Cs1 S3 Te1 (#14), Cs vacancy ($\mathrm{V_{Cs}}$) by ML-HSE06 (remark: further charges may be stable) -> (−/0) level relative to the valence band maximum 0.10 eV
Ba1 Bi1 La1 O6 Sr1 (#7), Ba vacancy diffusion, ion charge: 2, path: the easiest by ML-r2SCAN on a learned potential's paths -> E$_m$ 1.95 eV
Ga2 Ge1 Po1 (#122) by ML-r2SCAN+rVV10, quasi-harmonic to first order -> r²SCAN orientation-averaged coefficient of linear thermal expansion at 300 K 8.2 10⁻⁶/K
HfNbO4 (I41md), (103) surface by ML-r²SCAN -> DFT-r2SCAN adsorption energy of atomic hydrogen -0.31 eV